Zn15OsO16 in Cm, (10-1) surface by ML-r2SCAN => surface energy 1.01 J/m²